SrCr4As2 [R-3m, No. 166], (0001) facet by ML-DFT (r2SCAN) => WF 2.47 eV